Values estimated by a neural network for real and hypothetical materials (not calculations):

With ML-r2SCAN meta-GGA, we obtain for Y$_{2}$Zn$_{2}$Ga (Cmmm) an imaginary part of the interband dielectric function at 0.75 eV of 32.6.

With ML-r2SCAN meta-GGA, we obtain for Li3MnGa4Ge2 (P4332) an imaginary part of the interband dielectric function at 0.75 eV of 35.8.

With ML-r2SCAN meta-GGA, we obtain for Ti$_{4}$Fe$_{5}$Sn (P4/mmm) an imaginary part of the interband dielectric function at 0.75 eV of 41.0.

Calculations on LaPd$_{6}$Au$_{5}$ (Immm) with ML-r2SCAN meta-GGA yield an imaginary part of the interband dielectric function at 0.75 eV of 36.4.

Calculations on CaPt$_{2}$GaGe (P4/nmm) with ML-r2SCAN meta-GGA yield an imaginary part of the interband dielectric function at 0.75 eV of 56.

Calculations on Hf4GaC2Se (P-6m2) with ML-r2SCAN meta-GGA yield an imaginary part of the interband dielectric function at 0.75 eV of 33.9.

With ML-r2SCAN meta-GGA, we obtain for Zn$_{4}$Cu$_{3}$In (P4/mmm) an imaginary part of the interband dielectric function at 0.75 eV of 31.8.

With ML-r2SCAN+rVV10, we obtain for Y$_{2}$AuP (R$\bar{3}$m) an imaginary part of the interband dielectric function at 0.75 eV of 27.3.

Calculations on Ca$_{2}$Au$_{2}$Mn (Cmcm) with ML-r2SCAN meta-GGA yield an imaginary part of the interband dielectric function at 0.75 eV of 48.1.

With ML-r2SCAN meta-GGA, we obtain for CrPd$_{5}$ (P$\bar{6}$2m) an imaginary part of the interband dielectric function at 0.75 eV of 71.

With ML-r2SCAN meta-GGA, we obtain for Zr$_{3}$Ir$_{2}$PdIn$_{2}$Al (Amm2) an imaginary part of the interband dielectric function at 0.75 eV of 24.2.

Calculations on Ru$_{2}$Pt$_{3}$ (R$\bar{3}$) with ML-r2SCAN meta-GGA yield an imaginary part of the interband dielectric function at 0.75 eV of 148.

Calculations on LaAu$_{6}$In$_{4}$ (P$\bar{6}$) with ML-r2SCAN meta-GGA yield an imaginary part of the interband dielectric function at 0.75 eV of 76.

Calculations on InP$_{3}$ (Cmcm) with ML-r2SCAN+rVV10 yield an imaginary part of the interband dielectric function at 0.75 eV of 3.02.

Calculations on Ga$_{13}$Ni$_{13}$Pd$_{7}$Pt$_{3}$ (P4$_{2}$22) with ML-r2SCAN meta-GGA yield an imaginary part of the interband dielectric function at 0.75 eV of 45.0.

With ML-r2SCAN+rVV10, we obtain for La$_{3}$Te (Pmm2) an imaginary part of the interband dielectric function at 0.75 eV of 55.